| compound | theory | remark | V_t shift [V] |
|---|---|---|---|
| amorphous SiO2–HfO2 dielectric stack incorporating a layer of Ce–Pm–O with cation fractions of 75% Ce and 25% Pm | ML-r2SCAN | a learned potential made the glass; this method failed a lab check; the HfO2 is largely crystalline | -0.488 |